A fitted model's guesses for materials that may not exist

We ran ML-DFT-r2SCAN on AgVS$_{2}$ (silver vanadium sulfide) (space group Cmcm, #63) and found that its lower limit of lattice thermal conductivity is 0.783 W m⁻¹ K⁻¹.
We ran ML-DFT-r2SCAN on SrCaLiS$_{3}$ (strontium calcium lithium sulfide) (space group Pnma, #62) and found that its lower limit of lattice thermal conductivity is 0.800 W m⁻¹ K⁻¹.
When UTi2F4 (space group Fd-3m) is calculated with ML-DFT-r2SCAN (remark: probably metallic, and in good metals electrons carry most of the heat), the lower limit of lattice thermal conductivity is 0.785 W m⁻¹ K⁻¹.
When Sr$_{2}$MgAg$_{3}$Ge$_{4}$ (strontium magnesium silver germanide) (space group P$\bar{4}$m2, #115) is calculated with ML-DFT-r2SCAN (remark: probably metallic, and in good metals electrons carry most of the heat), the lower limit of lattice thermal conductivity is 0.580 W m⁻¹ K⁻¹.
When Pd2CeGe (space group I41/amd, no. 141) is calculated with ML-DFT-r2SCAN (remark: probably metallic, and in good metals electrons carry most of the heat), the lower limit of lattice thermal conductivity is 0.563 W m⁻¹ K⁻¹.
When intermetallic USc$_{4}$Al$_{8}$ (space group I4/mmm, #139) is calculated with ML-DFT-r2SCAN (remark: probably metallic, and in good metals electrons carry most of the heat), the lower limit of lattice thermal conductivity is 1.09 W m⁻¹ K⁻¹.
We ran ML-DFT-r2SCAN on TlNi$_{3}$S$_{3}$ (thallium nickel sulfide) (space group R$\bar{3}$, #148) (remark: probably metallic, and in good metals electrons carry most of the heat) and found that its lower limit of lattice thermal conductivity is 0.574 W m⁻¹ K⁻¹.
When intermetallic Sr$_{5}$Sn$_{2}$Bi (space group I4/mcm, #140) is calculated with ML-DFT-r2SCAN (remark: probably metallic, and in good metals electrons carry most of the heat), the lower limit of lattice thermal conductivity is 0.384 W m⁻¹ K⁻¹.
We ran ML-DFT-r2SCAN on Pb$_{2}$Si$_{7}$ (lead silicide) (space group R$\bar{3}$m, #166) (remark: probably metallic, and in good metals electrons carry most of the heat) and found that its lower limit of lattice thermal conductivity is 0.747 W m⁻¹ K⁻¹.
When Ba$_{2}$MnCrO$_{6}$ (barium manganese chromium oxide) (space group R$\bar{3}$m, #166) is calculated with ML-r²SCAN+U, the lower limit of lattice thermal conductivity is 1.20 W m⁻¹ K⁻¹.
We ran ML-DFT-r2SCAN on intermetallic Al$_{4}$Rh$_{3}$Au$_{4}$ (space group C2/m, #12) (remark: probably metallic, and in good metals electrons carry most of the heat) and found that its lower limit of lattice thermal conductivity is 0.790 W m⁻¹ K⁻¹.
We ran ML-DFT-r2SCAN on Be10Ga3Ag5Bi2Se20 (space group Pm) and found that its lower limit of lattice thermal conductivity is 0.620 W m⁻¹ K⁻¹.
When FeSc$_{2}$Se$_{4}$ (iron scandium selenide) (space group C2/m, #12) is calculated with ML-DFT-r2SCAN, the lower limit of lattice thermal conductivity is 0.693 W m⁻¹ K⁻¹.
When intermetallic Sc$_{3}$ZnCu$_{2}$ (space group P4/mmm, #123) is calculated with ML-DFT-r2SCAN (remark: probably metallic, and in good metals electrons carry most of the heat), the lower limit of lattice thermal conductivity is 0.95 W m⁻¹ K⁻¹.
When CuCrTiS$_{4}$ (copper chromium titanium sulfide) (space group Ima2, #46) is calculated with ML-r²SCAN+rVV10, the lower limit of lattice thermal conductivity is 1.04 W m⁻¹ K⁻¹.
When intermetallic TmPtIn (space group Pnma, #62) is calculated with ML-DFT-r2SCAN (remark: probably metallic, and in good metals electrons carry most of the heat), the lower limit of lattice thermal conductivity is 0.492 W m⁻¹ K⁻¹.
We ran ML-DFT-r2SCAN on Hf$_{3}$BeB$_{5}$ (hafnium beryllium boride) (space group P$\bar{6}$2m, #189) (remark: probably metallic, and in good metals electrons carry most of the heat) and found that its lower limit of lattice thermal conductivity is 1.94 W m⁻¹ K⁻¹.
When SrMgVN$_{2}$O$_{8}$ (space group P$\bar{1}$, #2) is calculated with ML-r²SCAN+U, the lower limit of lattice thermal conductivity is 1.21 W m⁻¹ K⁻¹.
We ran ML-DFT-r2SCAN on BaNd2Zr3O10 (space group Cmcm) and found that its lower limit of lattice thermal conductivity is 1.15 W m⁻¹ K⁻¹.
We ran ML-DFT-r2SCAN on Au6Ga2Sb (space group R-3m) (remark: probably metallic, and in good metals electrons carry most of the heat) and found that its lower limit of lattice thermal conductivity is 0.384 W m⁻¹ K⁻¹.
We ran ML-DFT-r2SCAN on intermetallic ScRhCuZn (space group P2$_{1}$/c, #14) (remark: probably metallic, and in good metals electrons carry most of the heat) and found that its lower limit of lattice thermal conductivity is 0.87 W m⁻¹ K⁻¹.
When Ca$_{2}$ZrO$_{4}$ (calcium zirconium oxide) (space group I4/mmm, #139) is calculated with ML-DFT-r2SCAN, the lower limit of lattice thermal conductivity is 1.50 W m⁻¹ K⁻¹.
When Ti$_{4}$InN$_{2}$S (space group P$\bar{6}$m2, #187) is calculated with ML-DFT-r2SCAN (remark: probably metallic, and in good metals electrons carry most of the heat), the lower limit of lattice thermal conductivity is 1.58 W m⁻¹ K⁻¹.
When Sc$_{8}$As$_{3}$PS$_{3}$ (space group R$\bar{3}$m, #166) is calculated with ML-DFT-r2SCAN (remark: probably metallic, and in good metals electrons carry most of the heat), the lower limit of lattice thermal conductivity is 1.07 W m⁻¹ K⁻¹.